crystal, theory, remark, work of separation (WoS) [J/m^2]
cobalt (0001)/vanadium carbide (001) interface, ML-r2SCAN+rVV10, this method failed a lab check, 3.18
vanadium (110)/B-terminated hafnium diboride (0001) interface, ML-r2SCAN+rVV10, this method failed a lab check, 6.59
thallium (0001)/Hf-terminated strontium hafnate (101) interface, ML-r2SCAN+rVV10, this method failed a lab check, 0.66
Ta(110) on Ti-ended PbTiO3(100) (tetragonal perovskite structure), ML-r2SCAN+rVV10, this method failed a lab check, 2.63
rhodium (111)/Ti-terminated pentatitanium trisilicide (10−11) interface, ML-r2SCAN+rVV10, this method failed a lab check, 5.20
niobium (110)/dimolybdenum boride (101) interface, ML-r2SCAN+rVV10, this method failed a lab check, 4.92
potassium (110)/osmium dioxide (101) interface, ML-r2SCAN+rVV10, this method failed a lab check, 1.55
CuAu (101)/VSi-terminated trivanadium silicide (001) interface, ML-r2SCAN+rVV10, this method failed a lab check, 3.37
aluminum (111)/niobium carbide (001) interface, ML-r2SCAN+rVV10, this method failed a lab check, 1.76
iridium (001)/yttrium disilicate (111) interface, ML-r2SCAN+rVV10, this method failed a lab check, 1.29
Cd(0001) on Li2O(111) (antifluorite structure), ML-r2SCAN+rVV10, this method failed a lab check, 0.45
barium (110)/lanthanum oxyorthosilicate (−101) interface, ML-r2SCAN+rVV10, this method failed a lab check, 0.82